Machine-learning estimates, not calculations

I4/mmm NbPd$_{3}$ (001)/I4mm BaSrTi$_{2}$O$_{6}$ (110) [perovskite (100)] interface | estimated r2SCAN+rVV10 (remark: this method failed a lab check: work of separation) | work of separation: 2.7 J/m^2
Pnma PdSi (101)/P6$_{3}$/mmc Ru$_{2}$B$_{3}$ (10$\bar{1}$0) interface | estimated r2SCAN+rVV10 | work of separation: 3.1 J/m^2
Pm$\bar{3}$m PdCu$_{3}$ (111)/P$\bar{3}$m1 Pr$_{2}$O$_{2}$S (0001) interface | estimated r2SCAN+rVV10 (remark: this method failed a lab check: work of separation) | work of separation: 1.2 J/m^2
P63/mmc Os(0001) on P63/mmc Ti(0001) | estimated r2SCAN+rVV10 | work of separation: 6.2 J/m^2